- cubic Zn4Te3Se in P-43m, F substitutional on Se, in the growth that favours it most: ML-r2SCAN+rVV10 with HSE06 band edges (remark: further charges may be stable) formation energy in the -1 charge state with the Fermi level at the valence band maximum 3.23 eV
- tetragonal Ga2ZnSiN4 in I-42m, vacancy on the Si sublattice, in the growth that favours it most: ML-r2SCAN with HSE06 band edges (remark: further charges may be stable) formation energy in the -1 charge state with the Fermi level at the valence band maximum 11.03 eV
- orthorhombic ScSbTe3 in Pnma, N substitutional on Te, in the growth that favours it most: ML-r2SCAN+rVV10 with HSE06 band edges (remark: further charges may be stable) formation energy in the -1 charge state with the Fermi level at the valence band maximum 1.93 eV
- tetragonal AlInCu2Te4 in I-42m, H at an interstitial site, in the growth that favours it most: ML-r2SCAN+rVV10 with HSE06 band edges (remark: further charges may be stable) formation energy in the -1 charge state with the Fermi level at the valence band maximum 2.42 eV
- hexagonal CuCaP in P6_3/mmc, O substitutional on P, in the growth that favours it most: ML-r2SCAN with HSE06 band edges (remark: further charges may be stable) formation energy in the -1 charge state with the Fermi level at the valence band maximum 3.89 eV
- cubic Li3SbO3 in I-43m, Sb-on-Li antisite defect, in the growth that favours it most: ML-r2SCAN with HSE06 band edges (remark: further charges may be stable) formation energy in the -1 charge state with the Fermi level at the valence band maximum 6.17 eV
- tetragonal Hg8Be2Ge3Se17 in I-4, interstitial Se, in the growth that favours it most: ML-r2SCAN+rVV10 with HSE06 band edges (remark: further charges may be stable) formation energy in the -1 charge state with the Fermi level at the valence band maximum 2.89 eV
- tetragonal Be2GeSiP4 in I-4, S substitutional on P, in the growth that favours it most: ML-r2SCAN with HSE06 band edges (remark: further charges may be stable) formation energy in the -1 charge state with the Fermi level at the valence band maximum 3.68 eV